Machine-learning estimates, not calculations

| compound | symmetry | case | functional | remark | result |
|---|---|---|---|---|---|
| corundum (alumina) | - | complex formed by substitutional iodine on the oxygen site and chromium at an interstitial site | ML-predicted HSE06 | - | complex binding energy (positive means attraction) for neutral pair from neutral constituents 1.5 eV |
| 4H-silicon carbide | P6_3mc, no. 186 | complex formed by substitutional phosphorus on the carbon site and chromium at an interstitial site | estimated HSE06 | - | complex binding energy (positive means attraction) for P_C^+1 + Cr_i^0 -> (P_C–Cr_i)^+1 0.24 eV |
| HfO2 | Pca21 | Be on Hf's site next to Ta on Hf's site | surrogate HSE06 | shallow levels aren't counted | (+1/0) CTL below the CBM 4.82 eV |
| diamond cubic silicon | Fd-3m, no. 227 | complex formed by a substitutional arsenic atom and iron at an interstitial site | ML-HSE06 | shallow levels aren't counted | (+1/0) CTL above the VBM 1.05 eV |
| β-gallium oxide | - | complex formed by carbon at an interstitial site and lithium at an interstitial site | surrogate HSE06 | shallow levels aren't counted | (+2/+1) CTL above the VBM 2.76 eV |
| gallium nitride | P6_3mc, no. 186 | diffusion of interstitial scandium, wurtzite, +3 charge state | ML-predicted r2SCAN | - | migration barrier 1.6 eV |
| HZO | Pc, no. 7 | complex formed by substitutional aluminum on the hafnium site and lithium at an interstitial site, alloy with ordered site occupancy | surrogate HSE06 | shallow levels aren't counted | (+1/0) CTL above the VBM 0.73 eV |
| monoclinic ZrO2 | P21/c | K on Zr's site next to interstitial Co | estimated HSE06 | - | complex binding energy (positive means attraction) for K_Zr^-3 + Co_i^0 -> (K_Zr–Co_i)^-3 0.47 eV |